# Predictions of a model fitted to DFT for possibly hypothetical materials

When Ba2ZrTa2SeO8 in No. 139 is calculated with ML-r²SCAN+rVV10, the electron effective mass is 0.40 m_0.